Estimates for ideal, clean interfaces

Crystal & Theory & Work of separation [J/m^2] \\
\hline
Cu$_3$Sn (100)/Hf$_2$Ge (112) & ML-r²SCAN+rVV10 & 2.9 \\